Estimated by a model fitted to DFT

Calculations on interstitial Li next to interstitial N in m-HfO2 with ML-estimated HSE06 yield a neutral binding energy of 3.49 eV.